Values estimated by a neural network for known or invented materials (not calculations)

ML-r2SCAN+rVV10 gives amorphous B94Ta6 oxide (remark: a learned potential made the glass) a Young's modulus of elasticity of 35 GPa.